Estimates, from a fitted model

Columns: ML-estimated Debye temperature θ_D [K]; ML-estimated melting temperature [kelvin]; ML-estimated Young's modulus [GPa]
ErOs2, 270, 2689, 220
Sr₃Bi₁.₉₉Te₀.₀₁, 163, 1630, 43.4
LaSe₁₃Fe₉, 251, 1234, 68
Mg₄CuCeGe₂, 338, 1282, 98
Rb₁₀Te₄SO₂F₄ [No. 57], 161, 838, 24.5
Co₀.₂Pd₀.₈, 306, 1562, 171
YMgPd₀.₉Pt₀.₁, 226, 1270, 62
CeLuPd, 155, 1192, 51
Li2AgTe [R-3m], 223, 1071, 47.9
PdPt₃, 249, 1872, 173
NiVB, 697, 1930, 372
SrCeNi3, 219, 1142, 74
CrYTe [No. 129], 256, 1813, 84
Bi₂Te₀.₅Pd₀.₅Pt, 167, 1045, 80
In₁.₈₆Pb₀.₁₄O₃.₀₁, 402, 1853, 162
Na4CuVI3O13, 295, 856, 51
Pb₀.₇Cr₀.₃Se₀.₈Pd₀.₂, 157, 996, 52
Re₇Yb₃, 214, 2337, 165
Cs2ZnGe2O6, 266, 1234, 58
HfGeMo₃Pt₂, 286, 1929, 234
As₂Ni₄Te₈, 203, 918, 66
Rh₃Pd₄Y, 324, 1858, 190
Sc₀.₀₁Cr₀.₉₉Cl₃, 261, 850, 39.3
FeYPO, 418, 1919, 158
HfTaV, 198, 2019, 107
PtCaSb, 243, 1639, 97
Sc₁₆Pd₃Mo₄, 278, 1346, 83
FeVSrAs₂, 253, 1564, 91
Ba₀.₆₅K₀.₃₅SbO₃ [No. 221], 467, 1640, 190
Au₂PdEu, 172, 1417, 78
YLa3NiS7, 297, 1739, 86
Pd₀.₀₇Rh₀.₉₃, 458, 2008, 337